Estimates, from a fitted model

ML-estimated transverse sound speed [km/s]:
barium nickel nitride BaNi2N2 is 2.7
NaMg2V3Cu2O12 is 3.5
Ag-Sn-Tm compound Ag2Sn2Tm is 1.7
CsSc2Rb6Cl13 is 1.8
Co-Ru-Ag compound Co2RuAg (#225) is 2.6
Si0.9C0.1O2 is 4.0
CePd3Se4 is 1.9
AlCNZr3 is 4.4
KFe1.91Co0.09As2 is 2.2
vanadium germanide VGe2 is 3.7
Ti2AlC0.8N0.2 is 5.4
Ba3Cr2Ge3Te12 is 1.5
As2C3Ca3O12 is 2.9
Al2O12Si3Zn3 is 4.4
Hf3AlC2 is 3.4
Cl8I2SnZr2 is 1.5
Mn1.071Cu0.02Zn0.0067Cd0.0023Se is 1.9
F2 is 1.4
copper gold indium telluride Cu0.05Au0.95InTe2 is 1.5
BBiOS is 1.9
rubidium strontium hafnium fluoride Rb3Sr2Hf2F15 is 2.1
Ba0.92Ni4Sb5.54Sn6.46 is 2.4
chromium tin telluride CrSnTe3 is 1.6
IrSbY is 2.3
calcium beryllium antimonide Ca2BeSb2 is 2.6
lutetium nickel cobalt antimonide LuNi0.95Co0.05Sb (#216) is 2.6
Ba6GeNi2Ti3O16 is 3.3
Re-Ni-Sn compound ReNiSn is 2.3
AlCo2C is 3.8
Mn2.5Fe0.74Sn0.26As0.5 is 2.8
RbCs2I3 is 1.3
titanium rhodium antimonide TiRhSb is 2.7